Estimates, from a fitted model

# ML-estimated Debye temperature Θ_D [K]; ML-estimated volume per atom V₀ [Å³]; ML-estimated isotropic shear modulus [GPa]; ML-estimated formation energy [eV/atom]; ML-estimated linear coefficient of thermal expansion [10⁻⁶/K]
Zr0.6885Sn0.1215Se2, 213 25 21 -1.27 12.7
Y0.7Mg3Bi0.7925Sb0.4975Te0.01, 271 25 29 -0.49 16.6
orthorhombic Co2Gd3Si7 (No. 65), 416 17.0 70 -0.69 11.4
cubic LaSi12Ru4 (No. 204), 553 15.0 100 -0.48 8.6
Zn0.92Co0.08S, 336 19.6 32 -0.98 7.9
Ti3Si2Pt, 463 15.1 100 -0.89 9.9
CeInGe, 246 25 36 -0.68 15.9
InLu, 179 25 23 -0.52 17.6
Nb3.68Ti0.32Co4Si7, 555 13.3 120 -0.65 9.3
SrCu2As0.8Sb1.2, 233 21 23 -0.54 18.0
PdTaSi, 342 14.8 90 -0.63 9.5
DyFeSbO, 266 18.0 42 -1.78 14.3
Os2Tb, 261 17.9 76 -0.27 7.6
Co3BaN, 281 15.0 44 -0.25 11.3
ZnN, 447 11.2 67 0.10 10.7
NiTiMoNb, 347 15.1 69 -0.24 8.6
Bi9Ni4Er11, 205 25 36 -0.78 13.2
V6TmS8, 395 16.2 54 -1.30 12.6
Pd7InCa2, 252 17.7 40 -0.62 13.8
Mn0.75Ta0.25Ge, 424 14.3 80 -0.22 13.6
lutetium(III) selenide, 216 27 29 -2.02 9.5
LuAsPd, 249 18.5 50 -1.19 11.8
BaCu2As1.8Sb0.2, 233 21 27 -0.60 17.9
Re7Si3, 338 13.8 130 -0.23 7.4